Compound & Symmetry & Functional & Shear modulus G [GPa] \\
\hline
BiCu2AsS4 & Pmc2_1, no. 26 & ML-r²SCAN+D4 & 26.8 \\
Fe3Ni5PdO12 & P-1, no. 2 & ML-r²SCAN+U+rVV10 & 76 \\